Estimates only: a machine-learned model predicted what each named method would give, and no value below is a calculation or measurement. Some random noise has been added.

This section concerns Nb on a host lattice site and one Sr atom in place of a host Ge atom side by side in germanium, whose pair binding energy (energy of the isolated neutral defects minus that of the neutral pair) in surrogate HSE06 is 2.9 eV.
Entry for one Sb atom in place of a host F atom paired with substitutional O on the F site at nearest-neighbour distance in CaF2 (Fm-3m) (remark: all defects neutral): surrogate HSE06 binding energy = 1.5 eV.
Q: What is the surrogate HSE06 pairing energy (isolated neutral defects minus neutral pair, positive if bound) for substitutional Cl on the C site directly beside a single Na interstitial in 4H-SiC? A: about 1.0 eV.
For Ta substituting for Si as a nearest neighbour of one Pt atom in place of a host Si atom in SiGe, ordered as zinc blende (the real alloy is random), the surrogate HSE06 pair stabilization energy (energy saved by combining two neutral defects into a neutral complex) is about 2.2 eV.
Note that the surrogate r2SCAN segregation energy (final minus initial energy as the dopant leaves the semiconductor interior for the best interface site) for N on a host lattice site at the boundary between Si(001) and a film of CaGe (remark: an idealized interface) is about -1.5 eV.
